Approximate values from a learned model (not calculations)

NaYTeS (space group R3m) was studied in ML-r2SCAN, where its Debye temperature equals 275 K.
ordered Ba0.5Ca0.5Sn (space group Amm2) was studied in ML-r2SCAN, where its Debye temperature equals 208 K.
Ta4GaN3 (space group Pm-3m) was studied in ML-r2SCAN, where its Debye temperature equals 357 K.
Ca2Rh3Ga5 (space group C2/c) was studied in ML-r2SCAN, where its Debye temperature equals 302 K.
Within ML-r2SCAN, Dy2TlFe3Co3Ni2 (space group I4mm) is found to have a Debye temperature of 293 K.
Within ML-r2SCAN+rVV10, C12H11BrN2O (space group P-1) is found to have a Debye temperature of 272 K.
Pt7ZnP2 (space group I4/mmm) was studied in ML-r2SCAN, where its Debye temperature equals 271 K.
VFe9Sn2 (space group P-6m2) was studied in ML-r2SCAN, where its Debye temperature equals 362 K.
V2Au6Hf (space group C2/m) was studied in ML-r2SCAN, where its Debye temperature equals 225 K.
Within ML-r2SCAN, La2Cu3SnGe4 (space group P-4m2) is found to have a Debye temperature of 278 K.
ThCd3 (space group Cmcm) was studied in ML-r2SCAN, where its Debye temperature equals 190 K.
Within ML-r2SCAN, Sc2NbSi2 (space group P4/mbm) is found to have a Debye temperature of 552 K.
Within ML-r2SCAN, Nb2Fe4SbAs (space group C2/m) is found to have a Debye temperature of 385 K.
Within ML-r2SCAN+rVV10, Ag2TeOS2 (space group Cc) is found to have a Debye temperature of 169 K.
Within ML-r2SCAN, SrSc3TeRh3PbO15 (space group P6_3/mmc) is found to have a Debye temperature of 482 K.
Zr3Ni2Sb4 (space group P63/m) was studied in ML-r2SCAN, where its Debye temperature equals 319 K.
Within ML-r2SCAN, W2AlSi3 (space group P4mm) is found to have a Debye temperature of 563 K.
Sc6In5Ag2Bi (space group P4/mmm) was studied in ML-r2SCAN, where its Debye temperature equals 265 K.
Within ML-r2SCAN, Ca3ZnPt6O16 (space group P4/nmm) is found to have a Debye temperature of 359 K.
Within ML-r2SCAN, CaHfTi4Al10 (space group Imm2) is found to have a Debye temperature of 563 K.
N4H10I4O2Nb (space group Cc) was studied in ML-r2SCAN+rVV10, where its Debye temperature equals 202 K.
Ba2Hf7O16 (space group R-3) was studied in ML-r2SCAN, where its Debye temperature equals 440 K.
Within ML-r2SCAN, Cr2NiIr (space group I4/mmm) is found to have a Debye temperature of 455 K.
La2CuGa2Ge4 (space group Pmm2) was studied in ML-r2SCAN, where its Debye temperature equals 311 K.
InGa8Al2 (space group P4/mmm) was studied in ML-r2SCAN, where its Debye temperature equals 152 K.
Mg2Ge3CrS8 (space group R-3m) was studied in ML-r2SCAN, where its Debye temperature equals 357 K.
Within ML-r2SCAN+rVV10, B22H22CoN8O6S2 (space group P-1) is found to have a Debye temperature of 371 K.
SrAl2Si2 (space group Pmm2) was studied in ML-r2SCAN, where its Debye temperature equals 408 K.
Within ML-r2SCAN, BaSrAl4Si4 (space group Immm) is found to have a Debye temperature of 392 K.
La3CoN (space group Pm-3m) was studied in ML-r2SCAN, where its Debye temperature equals 245 K.
Within ML-r2SCAN, Ba2Pd2Zn15 (space group R-3m) is found to have a Debye temperature of 258 K.
Ba2Mg3AuZn4 (space group P-4m2) was studied in ML-r2SCAN, where its Debye temperature equals 160 K.